Estimated by a model fitted to DFT

- 4H-SiC, Sb_C substitutional defect paired with As at a site normally held by Si at nearest-neighbour distance: surrogate HSE06 pair binding energy (As_Si(+1) + Sb_C(+1) → As_Si–Sb_C(+2)) -0.53 eV
- m-HfO2, nearest-neighbour pair of W at a site normally held by Hf and one Ti atom in place of a host Hf atom: ML-estimated HSE06 fixed-charge binding energy (q = +1) 0.1 eV